Surrogate-model predictions

compound & functional & remark & work of separation (WoS) [J m-2] \\
\hline
α-Tl(0001) on a cubic AlP(110) substrate & estimated r2SCAN+rVV10 & this method failed a lab check: work of separation & 0.5 \\
Pnnm PtGe2(101) on C2/c Y2SiO5(20-1) & estimated r2SCAN+rVV10 & this method failed a lab check: work of separation & 1 \\